Surrogate-model predictions

{"formula": "Zr9S2(001) (I41/amd)/VNi3(001) (I4/mmm) junction", "xc": "estimated r²SCAN+rVV10", "work of separation W_sep [J/m2]": 4.28}
{"formula": "Pd(111) (Fm-3m)/Co2MnSi(110) (Fm-3m) junction", "xc": "estimated r²SCAN+rVV10", "work of separation W_sep [J/m2]": 4.37}
{"formula": "Ni3N(0001) (P6322)/SnS(100) (Pnma) junction", "xc": "estimated r²SCAN+rVV10", "remark": "this method failed a lab check: work of separation", "work of separation W_sep [J/m2]": 1.71}
{"formula": "Ta2C(10-10) (P-3m1)/TlBiS2(10-11) (R-3m) junction", "xc": "estimated r²SCAN+rVV10", "remark": "this method failed a lab check: work of separation", "work of separation W_sep [J/m2]": 2.8}